Surrogate-model predictions

ML-estimated HSE06 run on monoclinic ZrO2, Sc_Zr substitutional defect with S at a site normally held by O as its nearest neighbour finished: association energy for S_O(+6) + Sc_Zr(-1) → S_O–Sc_Zr(+5) = 1.81 eV
ML-predicted HSE06 run on rutile (TiO2), Nb_Ti substitution next to substitutional Se on the O sublattice finished: E_B (neutral) = 0.01 eV
surrogate HSE06 run on beta-Si3N4, complex of Ca at a Si site and Zr substituting for Si finished: binding energy of the complex formed via Ca_Si(-2) + Zr_Si(0) → Ca_Si–Zr_Si(-2) = 0.15 eV
ML-estimated HSE06 run on monoclinic HfO2, Sc_Hf-Si_Hf pair finished: fixed-charge binding energy (q = 0) = 0.54 eV